# A fitted model's guesses for possibly hypothetical materials

Task: estimate the ML-r2SCAN result for FeRu5Pd2 [I4/mmm].
Answer: bulk modulus B0 254 GPa